Q: What does ML-r²SCAN give for Nb3Sb2S6 [P63/mcm, No. 193] (remark: without LO-TO splitting)?
A: The highest-frequency Γ mode without LO–TO splitting is 419 cm⁻¹.

Task: estimate the ML-r²SCAN result for the palladium thorium chloride PdTh6Cl15 [Im-3m, No. 229] (remark: without LO-TO splitting).
Answer: highest-frequency Γ mode without LO–TO splitting 262 cm⁻¹

Task: estimate the ML-r2SCAN+U result for NaCrTi2O6 [P-1] (remark: without LO-TO splitting).
Answer: highest-frequency Γ mode without LO–TO splitting 777 cm⁻¹

Q: What does ML-r²SCAN give for AgAs3O8 [C2/m, No. 12] (remark: without LO-TO splitting)?
A: The highest-frequency Γ mode without LO–TO splitting is 944 cm⁻¹.

Q: What does ML-r²SCAN give for the barium molybdenum oxide BaMo2O7 [I41/amd, No. 141] (remark: without LO-TO splitting)?
A: The highest-frequency Γ mode without LO–TO splitting is 995 cm⁻¹.

Q: What does ML-HSE give for the cerium gallium sulfide Ce3Ga5S12 [P-1, No. 2] (remark: without LO-TO splitting)?
A: The highest-frequency Γ mode without LO–TO splitting is 413 cm⁻¹.

Q: What does ML-r2SCAN+U give for the lithium vanadium fluoride LiVF6 [R3, No. 146] (remark: without LO-TO splitting)?
A: The highest-frequency Γ mode without LO–TO splitting is 742 cm⁻¹.

Task: estimate the ML-r²SCAN result for Cs9Na6Ge3Sb2F31 [I4/mmm, No. 139] (remark: without LO-TO splitting).
Answer: highest-frequency Γ mode without LO–TO splitting 528 cm⁻¹